Machine-learning estimates, not calculations

YB12(100) (Fm-3m) deposited on ZrMo2(100) (Fd-3m) by surrogate r²SCAN+rVV10 -> work of separation 5.7 J/m²
Pnma NiGe(001) on P-4m2 CdZnTe2(100) [zincblende (110)] by surrogate r²SCAN+rVV10 (remark: this method failed a lab check: work of separation) -> work of separation 0.8 J/m²
Fm-3m Al(111) on Pm-3m TmTl(111) by surrogate r²SCAN+rVV10 -> work of separation 1.8 J/m²
FeB(001) (Pnma) deposited on Cu(110) (Fm-3m) by surrogate r²SCAN+rVV10 -> work of separation 2.9 J/m²